Approximate values: calculated results with some random noise added.

We consider Ge diffusing interstitially in tetragonal SrTiO$_3$ (I4/mcm, net charge +4), for which the approximate HSE migration barrier for 3D percolation is about 1.13 eV.
The migration barrier for 3D percolation obtained with approximate HSE for C diffusing interstitially in corundum Al$_2$O$_3$ (R$\bar{3}$c, doubly negative) is 2.78 eV.
Going by approximate r²SCAN, the segregation energy relative to bulk germanium for substitutional Se on the Ge site at the GaAs/Ge(001) interface (1.55×10¹⁴ atoms/cm²) should be -0.4 eV.
Here the E$_{bind}$ for neutral pair from neutral constituents (energy cost of separating the pair) for a $\mathrm{Sn_{Ga}}$-$\mathrm{Sn_{Ga}}$ pair in zinc-blende GaAs (F$\bar{4}$3m) is given by approximate HSE as -0.3 eV.
